I4/mmm Sr2ZnN2(110) on Fm-3m BaTe(100) / ML-r2SCAN+rVV10 with HSE06 band edges / barrier height for holes going from Sr2ZnN2 to BaTe: 0.05 eV
(110)-oriented Fe2PtAl2 surface (I4/mmm, no. 139) / ML-r2SCAN meta-GGA / E_surf: 1.74 J m-2